Machine-learning estimates for materials that may not exist (not simulated directly).

Formula & Space group & Method & Young's modulus [GPa] \\
\hline
KLaNi2O6 & Pmn21 & ML-r2SCAN+U & 125 \\
VMoTe2S2 & P-6m2 & ML-r2SCAN+rVV10 & 70 \\